Machine-learning estimates:

At the ML-r²SCAN level, Si and In on each other's sites in InGeSiAs (space group I212121) (charge: 0) shows an energy to exchange two nearby atoms of 0.80 eV. At the ML-r²SCAN+rVV10 with HSE06 band edges level, a Cd_Se center in Ba4Cd2Se3S3 (space group Cc, monoclinic) (remark: further charges may be stable) shows a transition level above valence band (+1/0) of 1.81 eV. According to ML-r²SCAN, GaMg/a-Al2O3 (remark: a learned potential made the glass) has a unrelaxed work of separation of 1.56 J/m². At the ML-r²SCAN level, Li2PdO2 (space group P31m, trigonal) (at 300 K) shows an isotopically pure lattice thermal conductivity of 20.5 W/(m K). At the ML-r²SCAN+rVV10 with HSE06 band edges level, the Mn3Ga(112) [I4/mmm]/MgTiO3(0001) [R-3] interface (remark: this method failed a lab check) shows an electron barrier of 1.27 eV. At the ML-r²SCAN level, AgZnBi (space group F-43m) shows a plasma frequency of 5.27 eV. At the ML-r²SCAN level, Ca3CoNi8 (space group R-3m, rhombohedral) shows a plasma frequency of 3.05 eV. According to ML-HSE06 + spin-orbit coupling, the junction between GaAs1−xPx (x = 0.6875) and GaAs1−xSbx (x = 0.25) grown on In0.625Al0.375As(001) (remark: this method failed a lab check) has an electron barrier from the first layer into the second of -0.14 eV. At the ML model of a dielectric-dependent hybrid + spin-orbit coupling level, the junction between β-Al1.25In0.25Ga0.5O3 and β-Al0.25In0.5Ga1.25O3 grown on β-Al0.75In0.5Ga0.75O3(−201) (remark: this method failed a lab check) shows a hole barrier from the first layer into the second of -0.44 eV. According to ML-r²SCAN, La4Pd3Ge (space group Pm) has a plasma frequency of 2.31 eV. At the ML-r²SCAN+rVV10 level, the (001) face of PbMoO4 (space group I4_1/a, tetragonal) shows an ionization energy of 7.28 eV. At the ML-r²SCAN level, a neutral Va_O center in Sc3V3Co6O22 (space group C222_1, orthorhombic) (O-rich) shows a formation energy of 1.28 eV. At the ML-r²SCAN+U level, Mg3Ge3Mo2O12 (space group Ia-3d, cubic) (remark: without LO-TO splitting) shows a highest zone-center phonon frequency of 866 cm-1. According to ML-r²SCAN+rVV10, amorphous 33.3Ga2O3-38.9ZnO-22.2SnO2-5.6In2O3 (mol%) (remark: a learned potential made the glass) has a density of 5.75 g/cm³. At the ML-r²SCAN+rVV10 level, the (11-21) face of Pd2Si (space group P-62m, hexagonal) shows a surface energy of 1.74 J/m2. According to ML-r²SCAN, the (131) face of TaNiB3 (space group Cmcm, orthorhombic) has a work function of 4.72 eV.